Estimates from a network trained on simulations for known or invented materials.

With ML-r2SCAN meta-GGA, we obtain for NiCu2Bi2 in C2/m, no. 12 a spectral reflectance R(λ) at 450 nm of 57.4 %.
Calculations on Al3Ga2Bi9S6 in C222, no. 21 with ML-r²SCAN+rVV10 yield an elastic modulus c44 of 11.3 GPa.
Calculations on LiAl5Te8 in P-42m, no. 111 with ML-r²SCAN+rVV10 shifted to the HSE06 gap yield a birefringence at 589 nm of 0.053.
Calculations on BaNbS3 in P2_1, no. 4 with ML-r²SCAN+rVV10 yield a modulus of hydrostatic compression of 45 GPa.
With ML-r2SCAN meta-GGA, we obtain for IrSi3P3 in P1, no. 1 a predicted dE_g/d ln V of -0.87 eV.
Calculations on SrMgSiSe4 in Ama2, no. 40 with ML-r²SCAN+rVV10 shifted to the HSE06 gap yield a refractive index at a wavelength of 589 nm of 2.37.
With ML-r²SCAN+rVV10, we obtain for YbHg(111) on Pd3B(001) a work function of YbHg minus that of Pd3B of -1.76 eV.
With ML-r²SCAN+rVV10 shifted to the HSE06 gap, we obtain for CdIr6Br8 in R-3 an E_onset (direct absorption, α = 10/μm) of 2.07 eV.